Approximate values: calculated results with some random noise added.

Q: What is the approximate r2SCAN lowest energy found relative to the nearest pair (charge +1, 4.44 Å apart) for Cl on S's site next to a vacancy of S in 2H-WS2 (P63/mmc)? A: about -0.10 eV.
[approximate r2SCAN] The lowest energy found relative to the nearest pair (charge 0, 4.71 Å apart) for B on Ge's site next to Sb on Ge's site in diamond-cubic Ge (Fd-3m) is about -0.03 eV.
At the approximate r2SCAN level, the lowest energy found relative to the nearest pair (charge -3, 4.38 Å apart) for the fluorine–vacancy complex (F_O–V_Ti) in tetragonal strontium titanate (I4/mcm) (remark: sensitive to the host's soft mode; the perfect host can distort, which the reference lacks; F_O–v_Ti can rearrange into a lower defect) is about 0.4 eV.
Approximate r2SCAN lowest energy found relative to the nearest pair (charge 0, 4.74 Å apart) for the calcium–fluorine complex (Ca_La–F_O) in rhombohedral perovskite lanthanum aluminate: 0.1 eV.
The value we adopt for the approximate r2SCAN lowest energy found relative to the nearest pair (charge +3, 4.57 Å apart) of F on O's site next to a vacancy of O in cubic Y2O3 (Ia-3) is 0.41 eV.
The predicted lowest energy found relative to the nearest pair (charge 0, 4.52 Å apart) for the oxygen–zinc complex (O_P–Zn_Ga) in gallium phosphide, using approximate r2SCAN, is 0.80 eV.
For Al on Ge's site next to S on Ge's site in diamond-cubic Ge (Fd-3m), the lowest energy found relative to the nearest pair (charge +1, 4.01 Å apart) expected from approximate r2SCAN is about 0.75 eV.
